These calculated values have been blurred a little, so none is exact

The Al_Hf-Sc_Hf complex in ferroelectric orthorhombic HfO2 was studied in approximate HSE06 (remark: the host may rearrange around Al_Hf–Sc_Hf(0); the host may rearrange around Al_Hf(+1); the host may rearrange around Sc_Hf(+1)), where its binding energy (positive if they attract) (Fermi level at the host's own trapped hole's level) equals 0.93 eV.